Estimates, from a fitted model

For each compound: ML-estimated Debye temperature Θ_D [K]; ML-estimated melting point [kelvins]; ML-estimated highest phonon frequency [meV]
Er-Au-Fe compound ErAu₇Fe₅ 230 1400 30.1
lanthanum iridium silicide (LaIr₄Si) 290 2300 41.1
Ir₀.₅₈Rh₀.₃₆Se₁.₃₁S₀.₆₉ 270 1400 47.0
Cr2SbS4 310 1300 47.3
cerium molybdenum germanide (CeMoGe₃) 260 1600 36.0
Cu₂O₄Si 480 1500 118
PC₆ 730 1500 195
Ce-Ir-Al-Sn compound CeIrAl₄Sn₂ 300 1500 44.3
Ce-Ag-Sn compound Ce₅AgSn₃ 180 1500 21.4
tantalum cobalt boride (Ta₆Co₆B) 370 2000 64.1
TaZn2 360 1600 36.6
ytterbium gold germanide (YbAuGe₂) 210 1100 27.0
NbP2Ru 470 1900 54.7
GdBiSSeO 210 1400 54.7
zinc cadmium phosphide (Zn₂CdP₂) 290 1200 37.9
lanthanum praseodymium copper telluride (La₀.₈Pr₀.₂Cu₀.₄Te₂) 210 1500 22.4
orthorhombic Ba₀.₉Sr₀.₁SO₄ (space group Pnma) 310 1200 148
Sn-Pt compound Sn₈Pt₅ 200 1200 21.4
Cs0.85Rb0.15Br 140 870 11.4
rhombohedral cesium cerium oxide (Cs₈CeO₆) (space group R3̄) 150 1000 49.2
GdTbDyScErNi₅ 240 1300 31.0
bismuth palladium oxide (Bi₂PdO) 160 950 39.4
Tb4As5IrRh6 290 1800 32.9
Al-Cu-W compound Al₆₇Cu₁₄.₉₄W₁₈.₀₆ 470 1500 47.9